Properties predicted by machine learning for possibly hypothetical materials.

GaO8Ti2V(010) slab (Pmma); ML-r2SCAN+rVV10; E_vac − E_VBM 7.81 eV
K6OTe2 (Cmce), (131) surface; ML-r2SCAN meta-GGA; E_vac − E_VBM 2.43 eV
Ag2CsNaTe2(01-14) slab (P-3m1); ML-r2SCAN+rVV10; E_vac − E_VBM 4.02 eV
KLuS2(211) slab (I4/mcm); ML-r2SCAN+rVV10; E_vac − E_VBM 4.80 eV
Ca3MgZn2Hg2O8 (P1), (001) surface; ML-r2SCAN meta-GGA; E_vac − E_VBM 5.46 eV
LiAl2CuGe2Te8 (Pc), (010) surface; ML-r2SCAN+rVV10; E_vac − E_VBM 5.11 eV
SrMg7Zn24O32 (P1), (1-10) surface; ML-r2SCAN meta-GGA; E_vac − E_VBM 5.49 eV
BiInTe3(100) slab (P21/m); ML-r2SCAN+rVV10; E_vac − E_VBM 5.40 eV